All results below come from a machine-learned surrogate that estimates what the named method would give; none is a calculation or measurement. Some random noise has been added.

Q: What is the estimated r2SCAN bulk-to-interface transfer energy (dopant energy at the best interface site minus that in the semiconductor) for the Cu interstitial at the buried interface of amorphous Ti0.8B0.2O1.63N0.18-covered SiGe(001) (remark: an idealized interface; a learned potential made the glass)? A: -0.5 eV.
Checked the estimated HSE06 pairing energy (isolated neutral defects minus neutral pair, positive if bound) for one Nb atom in an interstitial position next to an extra N atom between lattice sites in hexagonal La2O3 and got 5.2 eV.
This section concerns a single In atom replacing Ge and the Br_Si substitutional defect side by side in SiGe, ordered as zinc blende (the real alloy is random), whose defect binding energy (pair and separate parts all uncharged, positive means bound) in estimated HSE06 is about 2.07 eV.
For silicon containing a substitutional Cr atom and a single Zn interstitial as nearest neighbours, the pair binding energy (neutral charge states, negative if unbound) at the estimated HSE06 level of theory is 3.55 eV.
For the neutral-state binding energy of Hf on a host lattice site next to interstitial H in Si (Fd-3m), estimated HSE06 yields 1.2 eV.
The estimated HSE06 functional places the pair binding strength (energy by which the neutral pair lies below its separate neutral constituents) for the Cr interstitial with the Co_i defect as its nearest neighbour in Si at 1.6 eV.
